Surrogate-model predictions

{"formula": "Cmcm Zr3AlN(021) on Pnma NiGe(011)", "xc": "surrogate r²SCAN+rVV10", "work of separation W_sep [J/m2]": 3.7}
{"formula": "cubic Nb3Sn(111) deposited on hexagonal AuSn(0001)", "xc": "surrogate r²SCAN+rVV10", "work of separation W_sep [J/m2]": 3.4}
{"formula": "cubic HfMo2(100) deposited on orthorhombic Na3AgO2(001)", "xc": "surrogate r²SCAN+rVV10", "remark": "this method failed a lab check: work of separation", "work of separation W_sep [J/m2]": 2.5}
{"formula": "monoclinic ScNbO4(010) deposited on rhombohedral BaSiF6(10-10)", "xc": "surrogate r²SCAN+rVV10", "work of separation W_sep [J/m2]": 0.6}
{"formula": "P63/mmc ScTe(10-10) on Fm-3m Ir(111)", "xc": "surrogate r²SCAN+rVV10", "work of separation W_sep [J/m2]": 2.1}
{"formula": "trigonal IrGe4(0001) deposited on orthorhombic SrCaSn(100)", "xc": "surrogate r²SCAN+rVV10", "remark": "this method failed a lab check: work of separation", "work of separation W_sep [J/m2]": 1.7}
{"formula": "orthorhombic ZrGe(010) deposited on cubic Ca2Nb2O7(110)", "xc": "surrogate r²SCAN+rVV10", "remark": "this method failed a lab check: work of separation", "work of separation W_sep [J/m2]": 1.2}
{"formula": "hexagonal ZnO(0001)A deposited on orthorhombic AlInN2(010) [wurtzite (10-10)]", "xc": "surrogate r²SCAN+rVV10", "work of separation W_sep [J/m2]": 2.5}
{"formula": "cubic TiRu(100) deposited on rhombohedral RbLaSe2(10-14)", "xc": "surrogate r²SCAN+rVV10", "remark": "this method failed a lab check: work of separation", "work of separation W_sep [J/m2]": 1.6}
{"formula": "cubic Pt(111) deposited on cubic BeTe(110)", "xc": "surrogate r²SCAN+rVV10", "remark": "this method failed a lab check: work of separation", "work of separation W_sep [J/m2]": 2}
{"formula": "Pm-3m VRh3(110) on P-3m1 Ti2O(01-11)", "xc": "surrogate r²SCAN+rVV10", "work of separation W_sep [J/m2]": 4.2}
{"formula": "orthorhombic Cu2MgSiSe4(110) deposited on hexagonal GaN(10-10)", "xc": "surrogate r²SCAN+rVV10", "work of separation W_sep [J/m2]": 0.8}
{"formula": "R-3c Ti2O3(11-20) on I4/mmm RbAgO(110)", "xc": "surrogate r²SCAN+rVV10", "remark": "this method failed a lab check: work of separation", "work of separation W_sep [J/m2]": 0.4}
{"formula": "tetragonal GeO2(100) deposited on monoclinic InTaO4(11-1)", "xc": "surrogate r²SCAN+rVV10", "work of separation W_sep [J/m2]": 0.7}
{"formula": "R-3 Y6WO12(10-11) on Immm Rb2PtS2(011)", "xc": "surrogate r²SCAN+rVV10", "work of separation W_sep [J/m2]": 1}
{"formula": "cubic RuAl(100) deposited on trigonal Co2AlSi2(0001)", "xc": "surrogate r²SCAN+rVV10", "work of separation W_sep [J/m2]": 5.4}
{"formula": "orthorhombic ScGe(111) deposited on cubic MgPd(110)", "xc": "surrogate r²SCAN+rVV10", "work of separation W_sep [J/m2]": 2.1}
{"formula": "Ag(001)–W-terminated W2B(001) interface", "xc": "surrogate r²SCAN+rVV10", "remark": "this method has passed no lab check, and failed one on pairs that react", "work of separation W_sep [J/m2]": 3.3}
{"formula": "cubic InAs(100) deposited on orthorhombic MoO3(100)", "xc": "surrogate r²SCAN+rVV10", "work of separation W_sep [J/m2]": 0.4}
{"formula": "Nb(110)–V-terminated V3Si(111) interface", "xc": "surrogate r²SCAN+rVV10", "remark": "this method has passed no lab check, and failed one on pairs that react", "work of separation W_sep [J/m2]": 4.3}
{"formula": "cubic ScRh3(100) deposited on cubic ScPt3(100)", "xc": "surrogate r²SCAN+rVV10", "work of separation W_sep [J/m2]": 5.2}
{"formula": "rhombohedral PdCoO2(01-15) deposited on cubic ScSe(100)", "xc": "surrogate r²SCAN+rVV10", "work of separation W_sep [J/m2]": 2.9}
{"formula": "Fm-3m Rh(111) on Pm-3m RuAl(111)", "xc": "surrogate r²SCAN+rVV10", "work of separation W_sep [J/m2]": 4.7}
{"formula": "Co(0001)–B-terminated W2B(001) interface", "xc": "surrogate r²SCAN+rVV10", "remark": "this method has passed no lab check, and failed one on pairs that react", "work of separation W_sep [J/m2]": 4.7}
{"formula": "cubic CaTe(100) deposited on rhombohedral GeTe(11-20)", "xc": "surrogate r²SCAN+rVV10", "work of separation W_sep [J/m2]": 0.5}
{"formula": "Ir(001) on LaOCl(001) (matlockite structure)", "xc": "surrogate r²SCAN+rVV10", "remark": "this method failed a lab check: a work of adhesion's change between two substrates", "work of separation W_sep [J/m2]": 0.8}
{"formula": "cubic Ni3Si(110) deposited on hexagonal ThNi2(0001)", "xc": "surrogate r²SCAN+rVV10", "work of separation W_sep [J/m2]": 4.9}
{"formula": "tetragonal Ni2B(110) deposited on cubic TmAu(110)", "xc": "surrogate r²SCAN+rVV10", "work of separation W_sep [J/m2]": 3.6}
{"formula": "Fm-3m Co2FeSi(111) on F-43m BeS(100)", "xc": "surrogate r²SCAN+rVV10", "remark": "this method failed a lab check: work of separation", "work of separation W_sep [J/m2]": 2}
{"formula": "P21/c MoO2(100) on Pnma PtGe(001)", "xc": "surrogate r²SCAN+rVV10", "work of separation W_sep [J/m2]": 1.1}
{"formula": "hexagonal MoP(10-10) deposited on cubic Yb(111)", "xc": "surrogate r²SCAN+rVV10", "work of separation W_sep [J/m2]": 3.1}
{"formula": "Fd-3m Bi2Ir2O7(111) on Pm-3n Nb3Pt(111)", "xc": "surrogate r²SCAN+rVV10", "work of separation W_sep [J/m2]": 4}